Estimated by a model fitted to DFT

ML-predicted r2SCAN+rVV10 run on P63/mmc MnBi(10-10) on F-43m ZnS(110) (remark: this method failed a lab check: work of separation) finished: separation work = 0.34 J m⁻²